Cl on O's site in MgSeO4 (Cmcm) was studied in ML-HSE (remark: further charges may be stable), where its (0/−1) CTL above the VBM equals 3.05 eV.

Within ML-HSE, Si9O17Te (P4/mcc) is found to have an estimated E_gap of 4.85 eV.